Estimated by a model fitted to DFT

Crystal; Space group; System; Theory; Remark; Result
cubic BAs; -; arsenic-site fluorine neighboring boron-site strontium; ML-HSE06; -; binding energy (positive if they attract) (F_As(0) + Sr_B(-1) → F_As–Sr_B(-1)) 2.71 eV
HfO2; P21/c; Mg migration by the interstitial mechanism, monoclinic, charge 0; estimated HSE06; -; migration barrier 2.33 eV
ZrO2; P21/c; Ti migration by the interstitial mechanism, monoclinic, charge 0; ML-r2SCAN; -; migration barrier 2.51 eV
wurtzite AlN; P63mc; Cd on Al's site next to Re on Al's site; surrogate HSE06; -; binding energy (positive if they attract) (Cd_Al(-1) + Re_Al(0) → Cd_Al–Re_Al(-1)) 0.21 eV
3C-SiC; -; silicon-site beryllium neighboring a nitrogen interstitial; ML-estimated HSE06; -; binding energy (positive if they attract) (Be_Si(-1) + N_i(0) → Be_Si–N_i(-1)) 2.39 eV
tetragonal TiSrO3; I4/mcm, No. 140; strontium on the titanium site neighboring a potassium interstitial; ML-HSE06; shallow levels aren't counted; transition level above valence band (+2/+1) 0.52 eV
InP; F-43m; Sr migration by the interstitial mechanism, zinc-blende, charge +2; estimated r2SCAN; -; migration barrier 1.35 eV
rutile SnO2; -; iron hopping between interstitial positions, 2+ charge state; surrogate HSE06; -; migration barrier 0.57 eV
h-BN; -; boron-site magnesium neighboring a vacancy on the nitrogen sublattice; estimated HSE06; shallow levels aren't counted; transition level above valence band (0/-1) 4.35 eV
bixbyite In2O3; Ia-3, No. 206; indium-site lithium neighboring indium-site niobium; ML-estimated HSE06; shallow levels aren't counted; transition level below conduction band (+2/+1) 2.31 eV
bulk 2H-WSe2; -; niobium hopping between interstitial positions, 1- charge state; ML-predicted r2SCAN; -; migration barrier 1.59 eV
zincblende ZnS; -; diffusion of the Si_Zn-V_Zn complex, neutral charge state; ML-predicted r2SCAN; -; migration barrier 2.09 eV
Si; -; substitutional fluorine atom neighboring a vanadium interstitial; ML-estimated HSE06; -; binding energy (positive if they attract) (between neutral defects) 2.52 eV
hexagonal La2O3; P-3m1, No. 164; oxygen-site chlorine neighboring lanthanum-site zinc; ML-estimated HSE06; shallow levels aren't counted; transition level below conduction band (+2/0) 4.53 eV
quartz-type GeO2; -; germanium-site strontium neighboring a chromium interstitial; ML-estimated HSE06; shallow levels aren't counted; transition level below conduction band (0/-1) 1.17 eV
β-Ga2O3; C2/m, No. 12; gallium-site lithium neighboring gallium-site niobium; ML-estimated HSE06; -; binding energy (positive if they attract) (Li_Ga(-2) + Nb_Ga(+2) → Li_Ga–Nb_Ga(0)) 2.11 eV